crystal; functional; remark; valence band offset ΔEv (positive if lower in the substrate) [eV]
Fm-3m KCl(100) on Pm-3m BaSnO3(100), fit 2; ML-r²SCAN+rVV10 with HSE06 band edges; -; -0.84
BiO2 (11-1) (C2/c) grown on ZnSiO3 (100) (C2/c); ML-r²SCAN+rVV10 with HSE06 band edges; -; 0.10
NdOCl (001) (P4/nmm) grown on BaTiO3 (110) (P4mm); ML-r²SCAN+rVV10 with HSE06 band edges; 4f levels left out; -0.42
R-3m CuGaO2(01-12) on Fm-3m SrSe(100); ML-r²SCAN+rVV10 with HSE06 band edges; -; -0.28
La2Si2O7 (001) (P21/c) grown on Na2PtO2 (001) (Immm); ML-r²SCAN+rVV10 with HSE06 band edges; -; -2.79
Al2O3 (100) (C2/m) grown on TmOI (001) (P4/nmm); ML-r²SCAN+rVV10 with HSE06 band edges; 4f levels left out; -1.27
R-3m RbLuSe2(10-14) on R3m InGaZnO4(11-20); ML-r²SCAN+rVV10 with HSE06 band edges; -; 1.93
Xe (110) (Fm-3m) grown on MgSb2O6 (100) (P42/mnm); ML-r²SCAN+rVV10 with HSE06 band edges; -; 1.28
Pnma YAlO3(100) on I4/mmm PbF4(001); ML-r²SCAN+rVV10 with HSE06 band edges; -; 2.40
LiRhO2 (0001) (R-3m) grown on Bi2O2Te (112) (I4/mmm), lattice match 3; ML-r²SCAN+rVV10 with HSE06 band edges; -; -0.95
LiH (100) (Fm-3m) grown on Ba2HfS4 (001) (I4/mmm); ML-r²SCAN+rVV10 with HSE06 band edges; -; -0.02
InBr (110) (Cmcm) grown on SiO2 (10-11) (P3221), lattice match 2; ML-r²SCAN+rVV10 with HSE06 band edges; -; 4.32
AgScO2 (01-12) (R-3m) grown on BaTiO3 (110) (P4mm); ML-r²SCAN+rVV10 with HSE06 band edges; -; 1.30
P213 OsSi(110) on I-42d CuInS2(110); ML-r²SCAN+rVV10 with HSE06 band edges; -; 0.95
CdCl2 (0001) (R-3m) grown on Gd3NbO7 (111) (Cmcm); ML-r²SCAN+rVV10 with HSE06 band edges; 4f levels left out; -2.29
F-43m CdSe(110) on R-3m TlErS2(0001); ML-r²SCAN+rVV10 with HSE06 band edges; 4f levels left out; -1.38